1. Ba2AuGe3 (Fmmm), (011) surface: ML-DFT (r2SCAN) surface energy σ 0.71 J m⁻²
2. Tb3Ta4Cr18Pd18C5 (Fm-3m): ML-DFT (r2SCAN) (remark: 4f levels left out) estimated VBM–CBM gap 0.00 eV
3. Co8Sn (I41/amd), (101) surface: ML-RPBE energy of hydrogen adsorption with the revised Perdew–Burke–Ernzerhof (RPBE) functional -0.43 eV
4. NaNi4H8 (I-4m2), (110) surface: ML-DFT (r2SCAN) surface energy σ 0.59 J m⁻²
5. glassy Ta₂O₅–HfO₂–SrO–Sc₂O₃ (51.9 mol% Ta₂O₅, 29.5 mol% HfO₂, 15.5 mol% SrO, 3.1 mol% Sc₂O₃): ML-r²SCAN+rVV10 (remark: a learned potential made the glass) E 96 GPa
6. Ga9FeO12(BO3)2 (P-1): ML-r²SCAN+U and HSE06 high-frequency dielectric constant 3.49
7. MoFr₂Br₆ (Fm-3m): ML-r²SCAN+U+rVV10 effective mass of electrons 3.9 m_e
8. LiHg2BSe4 (Pmn21): ML-r²SCAN+rVV10 estimated VBM–CBM gap 1.01 eV
9. PuScTl₂S₄ (P2/m): ML-r²SCAN+rVV10 effective mass of electrons 7.6 m_e
10. Au₂GaSi (I-42d), (110) face: ML-DFT (r2SCAN) surface energy σ 0.65 J m⁻²
11. La4ZrCo2GeO12 (P-1), neutral O vacancy, O-rich: ML-r²SCAN+U defect formation energy 5.37 eV
12. MgCdO₂ (Pna2₁), Cdᵢ: ML-DD-RSH-CAM (remark: further charges may be stable) E(+1/0) - E_VBM 3.89 eV
13. Ac₃SbO₇ (P-1), paired Sb-on-Ac and Ac-on-Sb antisites, charge: 0: ML-DFT (r2SCAN) formation energy of a close antisite pair 2.40 eV
14. InₓGa₁₋ₓSb (x = 0.1875)–In₀.₃₁₂₅Al₀.₆₈₇₅As₀.₅Sb₀.₅ heterointerface grown on InAs(001): ML-HSE06+SOC (remark: this method failed a lab check) valence band lineup (In₀.₁₈₇₅Ga₀.₈₁₂₅Sb measured from In₀.₃₁₂₅Al₀.₆₈₇₅As₀.₅Sb₀.₅) 0.63 eV
15. Sn₃Zn₃Na₆Se₄S₈ (Cm), (010) face: ML-DFT (r2SCAN) surface energy σ 0.37 J m⁻²
16. FeNi9Zn2 (P4/mmm), (101) surface: ML-DFT (r2SCAN) surface energy σ 2.32 J m⁻²